Estimates, from a fitted model

For each compound: ML-estimated compression modulus [GPa]; ML-estimated formation enthalpy per atom [eV/atom]; ML-estimated volume per atom [Å³]
CeMnO3, 138 -2.99 12.09
Ca4Ge2O7(OH)2, 73 -2.59 12.92
Al2Si0.935O4.408F1.9H0.1, 163 -3.50 9.42
V2As4PbO14, 61 -1.72 13.16
Sr4NaBi2B8Br3O18, 61 -2.55 14.09
Ti5Pd24, 190 -0.43 14.64
CrNb2S4, 101 -1.19 16.97
Sn3C2, 103 0.50 18.85
MnFe2As2, 81 -0.24 14.63
Fe0.952Ge0.048, 157 -0.01 11.86
La2Si2Te5S2, 33.9 -1.09 30.0
EuLu2BiClO5, 88 -3.05 16.17
Ho2Cu2In [P4/mbm], 75 -0.44 20.9
K1.36Na0.64MgC2O6, 56 -2.14 11.99
K1.53Na0.47MgC2O6, 55 -2.15 12.16
Se8Cu5, 60 -0.15 20.1
H5SBrO4F2, 13.5 -1.15 12.24
YCu4, 106 -0.20 15.17
ErAlInFeCu4, 111 -0.25 15.20
Ca5P3O12.3Cl0.9H0.1, 89 -3.21 13.07
Cs2SeBr6, 14.1 -1.08 34.1
Ge7.7Si0.3Se3, 36.3 -0.14 23.8
Tm2Rh12As7, 178 -0.72 15.31
Rb2IrS3, 29.1 -0.91 27.2
EuH3, 39.5 -0.55 11.55
Pr2AsNi2, 82 -0.76 20.4
Ag2PtO2, 110 -0.34 13.77
Ti(NiO2)2, 184 -2.13 10.27
Mo3Sb5.21Te1.79, 110 -0.18 22.4
Sb4Te5, 37.3 -0.12 31.9
CrFe2O5, 161 -1.84 10.95
Mg5O7, 147 -2.59 9.75